# Estimates from a network trained on simulations for known or invented materials (not calculations)

[ML-r²SCAN] Zr12Ag3Ge5B4Rh8 [R3m], Rh and Ge on each other's sites, charge: 0: formation energy of a close antisite pair = 1.22 eV
[ML-r²SCAN] NaNH2 [P21/m]: heat of formation = -0.43 eV per atom
[ML-r2SCAN+rVV10] Cd(0001) on ZrO2(001) (tetragonal zirconia structure) (remark: this method failed a lab check): ideal work of separation (W_sep) = 0.47 J/m²
[ML-r2SCAN+rVV10 with HSE06 band edges] orthorhombic CaSc2O4 (001)/hexagonal AlN (10-10) stack: barrier height for holes going from CaSc2O4 to AlN = -1.00 eV
[ML-r²SCAN] InGaAs2 (110) covered by PtSb: interface energy per unit area = 0.50 J/m²
[ML-r2SCAN+rVV10] melt-quenched amorphous As32Sb25Se43 (remark: a learned potential made the glass): ΔE_form = -0.05 eV per atom
[ML-r²SCAN] Ca4Zn3Ga [R-3m], (10-11) face: workfunction = 2.91 eV
[ML-r2SCAN+rVV10 with HSE06 band edges] cubic LaP (100)/SnSe (100) [Pnma] stack: barrier height for holes going from LaP to SnSe = 0.17 eV
[ML-r2SCAN+rVV10] Si3B22C4 [P1], at 300 K: isotopically pure κ_ph = 78 W m⁻¹ K⁻¹
[ML-r2SCAN+U and HSE06] Ta2V4O9 [R-3c]: optical permittivity ε_opt = 6.28
[ML-r2SCAN+rVV10] tetragonal Ba2Nb5O9 (001) covered by tetragonal CsAgO (110) (remark: this method failed a lab check): separation work = 1.33 J/m²
[ML-r2SCAN with HSE06 band edges] YGa6 on AlN(000-1) (remark: this method failed a lab check): electron injection barrier = 2.61 eV
[ML-r2SCAN+rVV10 with HSE06 band edges] TiO2-terminated BaTiO3 (001) covered by Pt3Sn (111): electron injection barrier = 0.40 eV
[ML-PBEsol + spin-orbit coupling] Ti10Tl12Sb7P2 [P63/mcm]: ρ(300 K) = 133 uOhm cm
[ML-r²SCAN] MnNbO4 [C2/m], (001) surface, from the bulk band edges: valence band maximum below the vacuum level = 6.28 eV
[ML-r²SCAN] CeThN3H [P3m1], (11-21) face: valence band maximum below the vacuum level = 3.83 eV